{"compound": "Cr₃₂Si₃CN₅", "space_group": "P31m, #157", "method": "ML-r2SCAN meta-GGA", "bulk modulus B [GPa]": 137}
{"compound": "Ce₂TeSe₂", "space_group": "P3̄m1, #164", "method": "ML-r2SCAN+rVV10", "effective mass of electrons [m0]": 9.0}
{"compound": "Be6MoWN8", "space_group": "Pnna", "system": "(010) surface", "method": "ML-r2SCAN meta-GGA", "ionization potential [eV]": 5.88}
{"compound": "CaMg₂S₃", "space_group": "Fdd2, #43", "system": "calcium vacancy (V_Ca), at the defect's most favorable μ limit", "method": "ML-r2SCAN with HSE06 band edges", "remark": "further charges may be stable", "defect formation energy at mid-gap [eV]": 1.03}
{"compound": "ScInTe₃", "space_group": "R3m, #160", "system": "neutral indium vacancy (V_In), In-rich conditions", "method": "ML-r2SCAN+rVV10", "E_form [eV]": 2.24}
{"compound": "MnTiSe₄", "space_group": "C2/m, #12", "system": "(401̄) facet", "method": "ML-r2SCAN meta-GGA", "surface energy per unit area [J m-2]": 0.18}
{"compound": "MoC", "space_group": "P6̄m2, #187", "system": "migration of the carbon vacancy, path: the easiest", "method": "ML-r2SCAN on a learned potential's paths", "migration energy ΔEm [eV]": 3.31}
{"compound": "amorphous As75Sc25 oxide", "method": "an ML model of a learned potential", "mass density ρm [g/cm³]": 3.59}
{"compound": "junction between In₀.₆₂₅Ga₀.₃₇₅As₀.₅Sb₀.₅ and CdS on InP(001)", "method": "ML-HSE06 + SOC", "remark": "this method failed a lab check", "VBO (first layer − the second layer) [eV]": 1.94}
{"compound": "Hf₃TaC₄", "space_group": "R3̄m, #166", "system": "(101̄4) facet", "method": "ML-r2SCAN meta-GGA", "work function φ [eV]": 3.66}
{"compound": "Sr₃In₂S₆", "space_group": "I4/mmm, #139", "system": "(103) facet, from the bulk band edges", "method": "ML-r2SCAN meta-GGA", "ionization potential [eV]": 4.45}
{"compound": "BaSm₉O₁₂", "space_group": "C2/m, #12", "method": "ML-r2SCAN+rVV10", "shear modulus [GPa]": 70}